Estimates, from a fitted model

Columns: ML-estimated mean atomic volume [Å³]; ML-estimated Debye temperature [K]; ML-estimated melting point [K]
YH6B2Br3, 16.40 200 605
SeF2, 17.28 180 380
cesium niobium indium antimonide Cs7NbIn3Sb5, 42.7 110 871
Mo2CCl7, 24.1 180 553
P4/mmm BrGa2O4Tb, 14.78 370 1731
K2Al2Bi3 intermetallic, 33.6 150 894
ReNbPd3 intermetallic, 14.92 340 1851
Pbca SrTeCO5, 14.39 300 1155